Properties predicted by machine learning for materials that may not exist:

Calculations on BaTeIr in P-3m1, no. 164 with ML-r2SCAN+rVV10 yield a ρ_0λ along the best axis of 15.4 ×10⁻¹⁶ Ω m². Calculations on BaYScZnC in P4/mmm, no. 123 with ML-r²SCAN yield a ρ_0λ along the best axis of 23.8 ×10⁻¹⁶ Ω m².